Approximate values from a learned model for possibly hypothetical materials (not first-principles results):

Q: What does ML-SCAN give for WIrNd2 (space group Fm-3m) (remark: 4f moments left out)?
A: The energy by which FM order is favored over the best competing order is -1 meV per magnetic atom.